Machine-learning estimates, not calculations

Compound; Space group; System; Functional; Migration barrier [eV]
Ga2O3 (gallium oxide); C2/m; Pd_{i} migration, β-phase, charge state 0; ML-HSE06; 0.39
GaN; P63mc; Se migration by the interstitial mechanism, wurtzite, charge 0; ML-estimated r2SCAN; 1.27
InGaZnO4 (IGZO); P2/m; P_{i} migration, ordered crystalline, charge state +3; surrogate r2SCAN; 1.76
YF3 (yttrium fluoride); Pnma; N_{i} migration, orthorhombic, charge state -1; ML-HSE06; 0.83
GaAs (gallium arsenide); F-43m; I_{i} migration, zinc-blende, charge state +1; ML-r2SCAN; 1.14
BAs (boron arsenide); F-43m; N_{i} migration, zinc-blende, charge state 0; ML-predicted HSE06; 1.56
ZrO2 (zirconia); P21/c; Cr_{i} migration, monoclinic, charge state +2; ML-predicted r2SCAN; 2.73
Nb (niobium); Im-3m; vacancy-mediated In diffusion on the Nb sublattice, bcc; ML-r2SCAN; 1.02
GeO2; P42/mnm; In migration by the vacancy mechanism, rutile, on Ge's site, paired with a vacancy of Ge, charge -5; ML-predicted r2SCAN; 2.54
HfO2 (hafnium oxide); P21/c; Mn_{i} migration, monoclinic, charge state +4; ML-estimated HSE06; 2.66
CdTe (cadmium telluride); F-43m; Co_{i} migration, zinc-blende, charge state +1; surrogate r2SCAN; 0.44
SiC (silicon carbide); P63mc; vacancy-mediated Co diffusion on the Si sublattice, 4H, charge state -1; estimated r2SCAN; 3.65
CaF2; Fm-3m; Ge migration by the interstitial mechanism, fluorite-type, charge +4; estimated r2SCAN; 2.39
SiGe; F-43m; Re_{i} migration, ordered zinc-blende, charge state -1; surrogate HSE06; 1.33
Ge; Fd-3m; Ta migration by the interstitial mechanism, diamond-cubic, charge +3; ML-HSE06; 1.44
GaP (gallium phosphide); F-43m; Ta_{i} migration, zinc-blende, charge state +1; surrogate HSE06; 1.65
ZnTe; F-43m; Be migration by the interstitial mechanism, zinc-blende, charge +2; estimated r2SCAN; 0.57
SnO2 (tin dioxide); P42/mnm; vacancy-mediated Ba diffusion on the Sn sublattice, rutile, charge state -6; ML-estimated r2SCAN; 2.7
Al2O3 (alumina); C2/m; vacancy-mediated I diffusion on the O sublattice, θ-phase, charge state +3; surrogate HSE06; 2.7
Y2O3 (yttrium oxide); Ia-3; Cu_{i} migration, bixbyite, charge state -1; ML-r2SCAN; 0.97